Estimates, from a fitted model

-- ML-estimated highest zone-center phonon frequency of AlLiS2 is 472 cm⁻¹